{"compound": "Ta–Zr–Bi–O glass (21.2 at.% Ta, 6.4 at.% Zr, 2.7 at.% Bi and 69.7 at.% O)", "method": "ML-r2SCAN with HSE06's shift", "remark": "a learned potential made the glass; this method failed a lab check", "predicted optical band gap (Tauc) [eV]": 4.55}
{"compound": "amorphous As27In19Ge5Te49", "method": "ML-r2SCAN with HSE06's shift", "remark": "a learned potential made the glass; this method failed a lab check", "predicted optical band gap (Tauc) [eV]": 0.74}
{"compound": "Sn–Na–Al–O–N glass (31.8 at.% Sn, 5.8 at.% Na, 3.7 at.% Al, 31.7 at.% O and 27 at.% N)", "method": "ML-r2SCAN with HSE06's shift", "remark": "a learned potential made the glass; this method failed a lab check", "predicted optical band gap (Tauc) [eV]": 1.98}
{"compound": "Hf–Ti–Ta–O glass (16.5 at.% Hf, 9.7 at.% Ti, 6.1 at.% Ta and 67.7 at.% O)", "method": "ML-r2SCAN with HSE06's shift", "remark": "a learned potential made the glass; this method failed a lab check", "predicted optical band gap (Tauc) [eV]": 4.33}
{"compound": "Zr–Ga–O glass (25.8 at.% Zr, 9.1 at.% Ga and 65.2 at.% O)", "method": "ML-r2SCAN with HSE06's shift", "remark": "a learned potential made the glass; this method failed a lab check", "predicted optical band gap (Tauc) [eV]": 5.12}
{"compound": "Si–Sr–B–O–N glass (33.2 at.% Si, 2.7 at.% Sr, 2.3 at.% B, 40.8 at.% O and 21 at.% N)", "method": "ML-r2SCAN with HSE06's shift", "remark": "a learned potential made the glass; this method failed a lab check", "predicted optical band gap (Tauc) [eV]": 5.34}
{"compound": "Al–Mg–O–N glass (27.8 at.% Al, 19.3 at.% Mg, 37.1 at.% O and 15.9 at.% N)", "method": "ML-r2SCAN with HSE06's shift", "remark": "a learned potential made the glass; this method failed a lab check", "predicted optical band gap (Tauc) [eV]": 3.92}
{"compound": "Ti–Bi–W–O glass (28.2 at.% Ti, 4 at.% Bi, 1.3 at.% W and 66.4 at.% O)", "method": "ML-r2SCAN with HSE06's shift", "remark": "a learned potential made the glass; this method failed a lab check", "predicted optical band gap (Tauc) [eV]": 3.82}
{"compound": "amorphous Hf69Al25B6 oxide", "method": "ML-r2SCAN with HSE06's shift", "remark": "a learned potential made the glass; this method failed a lab check", "predicted optical band gap (Tauc) [eV]": 5.61}
{"compound": "GaGeSiTe glass (atomic ratio Ga:Ge:Si:Te = 11:14:18:57)", "method": "ML-r2SCAN with HSE06's shift", "remark": "a learned potential made the glass; this method failed a lab check", "predicted optical band gap (Tauc) [eV]": 0.89}
{"compound": "amorphous Ge26Sb29Se45", "method": "ML-r2SCAN with HSE06's shift", "remark": "a learned potential made the glass; this method failed a lab check", "predicted optical band gap (Tauc) [eV]": 0.72}
{"compound": "amorphous Si73Al16N11 oxynitride with 44% N", "method": "ML-r2SCAN with HSE06's shift", "remark": "a learned potential made the glass; this method failed a lab check", "predicted optical band gap (Tauc) [eV]": 5.16}